FeY₂BiO₆ (P1), 300 K by ML-r2SCAN+U => 100 × κ_C/(κ_P + κ_C) 15.1
Hg₂GaAlSe₄ (I-42m), 300 K by ML-r2SCAN meta-GGA => 100 × κ_C/(κ_P + κ_C) 16.2
GdAuO₃ (P2₁/m), 300 K by ML-r2SCAN meta-GGA => 100 × κ_C/(κ_P + κ_C) 1.6
KLa(O₂)₂ (C2/m), 300 K by ML-r2SCAN meta-GGA => 100 × κ_C/(κ_P + κ_C) 8.9
Mg₃HfZr₂N₆ (C2/m), 300 K by ML-r2SCAN meta-GGA => 100 × κ_C/(κ_P + κ_C) 4.5
Al₂GeSe₄ (Cccm), 300 K by ML-r2SCAN+rVV10 => 100 × κ_C/(κ_P + κ_C) 20.5
YMgCd₄BiSe₈ (C2/m), 300 K by ML-r2SCAN+rVV10 => 100 × κ_C/(κ_P + κ_C) 25.6
ZnTa2O6 (P42/mnm), at 300 K by ML-r2SCAN meta-GGA => 100 × κ_C/(κ_P + κ_C) 15.9
SrRh₂(P₂O₇)₂ (P-1), 300 K by ML-r2SCAN meta-GGA => 100 × κ_C/(κ_P + κ_C) 12.3
Sr₃(BO₃)As (P6₃/mmc), 300 K by ML-r2SCAN meta-GGA => 100 × κ_C/(κ_P + κ_C) 6.3
Mg₃CaAuO₆ (R-3), 300 K by ML-r2SCAN meta-GGA => 100 × κ_C/(κ_P + κ_C) 9.2
ScRhTeO₆ (P-31c), 300 K by ML-r2SCAN meta-GGA => 100 × κ_C/(κ_P + κ_C) 1.9